Approximate values from a learned model for known or invented materials:

At the ML-r²SCAN level, MnIrPtGa (Ima2, orthorhombic) shows a SOC-corrected cohesive energy of 4.93 eV/atom.
At the ML-r²SCAN level, ZrTi2Ni3Pd4Pt2 (P3m1, trigonal) shows a SOC-corrected cohesive energy of 5.23 eV/atom.
According to ML-r²SCAN+rVV10, Cs2Ag2Sn3Pb4Se11 (C2/m) has a SOC-corrected cohesive energy of 3.08 eV/atom.
At the ML-r²SCAN+rVV10 level, RbTaSCl4 (C2, monoclinic) shows a SOC-corrected cohesive energy of 4.20 eV/atom.
According to ML-r²SCAN+rVV10, Sr2GeTe2S (Cmc21, orthorhombic) has a SOC-corrected cohesive energy of 3.98 eV/atom.
At the ML-r²SCAN level, Zr6Sn2Si (P-62m, hexagonal) shows a SOC-corrected cohesive energy of 5.59 eV/atom.
At the ML-r²SCAN level, Cr5Mo (C2/m, monoclinic) shows a SOC-corrected cohesive energy of 3.80 eV/atom.
At the ML-r²SCAN level, Zn3SbN (Pm-3m, cubic) shows a SOC-corrected cohesive energy of 2.35 eV/atom.
According to ML-r²SCAN+rVV10, Lu3Nb7H14Pd8 (P21/c, monoclinic) has a SOC-corrected cohesive energy of 4.56 eV/atom.
According to ML-r²SCAN, Zr28Ti3Zn21Mo7Pd (P4/mmm) has a SOC-corrected cohesive energy of 4.32 eV/atom.
According to ML-r²SCAN+rVV10, ordered Cs0.5K0.5ICl5 (P3m1, trigonal) has a SOC-corrected cohesive energy of 2.19 eV/atom.
According to ML-r²SCAN+rVV10, LaF4 (P21/c) has a SOC-corrected cohesive energy of 5.22 eV/atom.
At the ML-r²SCAN+rVV10 level, ordered Mg0.5Hg0.5Te (I-42d, tetragonal) shows a SOC-corrected cohesive energy of 2.36 eV/atom.
At the ML-r²SCAN level, Sc5Mn3Co5Te7 (C2/c, monoclinic) shows a SOC-corrected cohesive energy of 4.08 eV/atom.
According to ML-r²SCAN+rVV10, Y2Th4NO14 (P4/mmm, tetragonal) has a SOC-corrected cohesive energy of 6.75 eV/atom.
At the ML-r²SCAN level, Cu8GdZn2 (C2/m, monoclinic) shows a SOC-corrected cohesive energy of 3.56 eV/atom.
At the ML-r²SCAN level, InGa2Al2 (C2/m) shows a SOC-corrected cohesive energy of 2.91 eV/atom.
At the ML-r²SCAN level, Ge3Sc4 (I4/mmm) shows a SOC-corrected cohesive energy of 4.80 eV/atom.
According to ML-r²SCAN, Ag5Cu4Pt (P4/mmm, tetragonal) has a SOC-corrected cohesive energy of 3.46 eV/atom.
According to ML-r²SCAN, NaCaMg2Te2 (P4/mmm, tetragonal) has a SOC-corrected cohesive energy of 2.66 eV/atom.
At the ML-r²SCAN+rVV10 level, Cs2RbTaPo4 (I-42m, tetragonal) shows a SOC-corrected cohesive energy of 2.83 eV/atom.
At the ML-r²SCAN level, CrIn2Ga8Ag2Pt10 (P-4m2, tetragonal) shows a SOC-corrected cohesive energy of 4.31 eV/atom.
According to ML-r²SCAN, CoRuRh4 (Pmmm, orthorhombic) has a SOC-corrected cohesive energy of 5.19 eV/atom.
At the ML-r²SCAN level, TeAuAl (P63mc) shows a SOC-corrected cohesive energy of 3.32 eV/atom.